Estimates, from a fitted model

Example 2.3. TmO has an ML-estimated shear modulus G of 84 GPa. Example 2.3. Cr2 In1 Mn1 has an ML-estimated shear modulus G of 51 GPa. Example 2.3. MoCl2O2 has an ML-estimated shear modulus G of 10.9 GPa.